Estimates for ideal, clean interfaces

- tetragonal WSi2 (101)/cubic Au (100) stack: surrogate r2SCAN+rVV10 interface separation energy 2.85 J m-2
- cubic HfMo2 (110)/orthorhombic LaGaO3 (001) stack: surrogate r2SCAN+rVV10 (remark: this method failed a lab check: work of separation) interface separation energy 3.2 J m-2
- I4/mmm TiGa3(001) on P6/mmm Li3N(10-10): surrogate r2SCAN+rVV10 (remark: this method failed a lab check: work of separation) interface separation energy 1.98 J m-2
- cubic CeO2 (111)/cubic ZnFe2O4 (111) stack: surrogate r2SCAN+rVV10 interface separation energy 1.1 J m-2